Estimated by a model fitted to DFT

[ML-estimated HSE06] Al2O3 (R-3c), 0 state of C in interstitial configuration, corundum: migration energy = 2.7 eV
[ML-estimated r2SCAN] GaSb (F-43m), vacancy-mediated Sr diffusion, zinc-blende, on Ga's site, paired with a vacancy of Ga, charge -2: migration barrier = 2.12 eV
[ML-estimated r2SCAN] TiC, Re_C + V_C complex, rock-salt: energy barrier for diffusion (excluding formation) = 4.59 eV
[estimated HSE06] Ge, K substituting Ge and migrating via a Ge vacancy in charge state -2, diamond-cubic: diffusion barrier = 2.14 eV
[ML-predicted r2SCAN] ZrO2 (P21/c), interstitial Mn diffusion, monoclinic, charge +4: kinetic barrier to long-range diffusion = 2.47 eV
[ML-predicted r2SCAN] polar orthorhombic HfO2, substitutional Y on the Hf sublattice diffusing with a Hf vacancy, q = -5: kinetic barrier to long-range diffusion = 2.89 eV
[ML-HSE06] SiC, vacancy-assisted Cu on Si sites (with V_Si) [+1], 3C: energy barrier for diffusion (excluding formation) = 4.73 eV
[ML-r2SCAN] rutile TiO2, F_int carrying total charge +1: activation energy for migration = 1.58 eV
[ML-r2SCAN] TaC (Fm-3m), copper hopping via vacancies, rock-salt, on C's site, paired with a vacancy of C: hopping barrier for long-range diffusion = 3.99 eV
[ML-predicted r2SCAN] BN, +3 state of La_i, hexagonal: migration barrier = 0.79 eV
[estimated r2SCAN] rhombohedral YOF, La_Y–V_Y pair with charge -3: activation energy for migration = 3.08 eV
[estimated r2SCAN] ZnO, 0 state of Se on O moving with a neighbouring V_O, wurtzite: energy barrier for diffusion (excluding formation) = 2.81 eV
[estimated r2SCAN] NiSi, Pd_Si + V_Si complex, orthorhombic: energy barrier for diffusion (excluding formation) = 1.76 eV
[ML-predicted r2SCAN] ZnSe, S interstitial in the -2 charge state, zinc-blende: migration barrier = 1.14 eV
[ML-predicted r2SCAN] AlN, Fe_int in charge state +1, wurtzite: energy barrier for diffusion (excluding formation) = 1.3 eV
[surrogate r²SCAN] orthorhombic Si₂N₂O (Cmc2₁, orthorhombic), migration of the vanadium interstitial, q=+1: migration barrier = 0.55 eV
[ML-r2SCAN] β-Ga2O3, As interstitial with charge +1: migration enthalpy = 0.42 eV
[surrogate r2SCAN] HfZrO4 (Pc), migration of interstitial Mn, ordered ferroelectric, charge 0: kinetic barrier to long-range diffusion = 1.88 eV
[ML-predicted r2SCAN] GaP (F-43m), I_i, q = -1, zinc-blende: migration barrier = 0.98 eV
[ML-predicted r2SCAN] WS2, Cl interstitial carrying total charge +1, bulk 2H: rate-limiting migration barrier = 0.9 eV
[ML-predicted r2SCAN] AlAs (F-43m), Cl hopping via vacancies, zinc-blende, on As's site, paired with a vacancy of As, charge -1: kinetic barrier to long-range diffusion = 3.17 eV
[estimated r2SCAN] GeO2, +2 state of the C interstitial, rutile: migration energy = 1.73 eV
[estimated r2SCAN] GaAs, 0 state of mobile interstitial Nb, zinc-blende: migration barrier = 1.54 eV
[ML-estimated HSE06] SiGe (F-43m), Al atom at an interstitial site in charge state -1, ordered zinc-blende: kinetic barrier to long-range diffusion = 1.12 eV